Machine-learning estimates, not calculations

estimated HSE06 run on zinc-blende ZnSe, Ca_Zn substitutional defect directly beside the Na interstitial finished: Fermi-level-dependent binding energy at the conduction band's bottom = 0.13 eV
estimated HSE06 run on cubic diamond (C), O on C's site next to interstitial F (remark: shallow levels aren't counted) finished: energy of the +1/0 transition above the valence band top = 1.85 eV